Output of a DFT surrogate:

With ML-r²SCAN+rVV10, we obtain for neutral V_Se in TiGeSe3 (Pnma) (under selenium-rich conditions) a formation energy of 2.0 eV. Calculations on neutral V_Se in MnMgSe2 (R-3m) (under selenium-rich conditions) with ML-r²SCAN yield a formation energy of 4.0 eV. With ML-r²SCAN+rVV10, we obtain for a neutral O vacancy in Na4NP2O7·2H2O (P-4) (O-rich) a formation energy of 2.2 eV. Calculations on a neutral O vacancy in RbNiO2 (C2/m) (O-rich) with ML-r²SCAN+U yield a formation energy of 2.4 eV.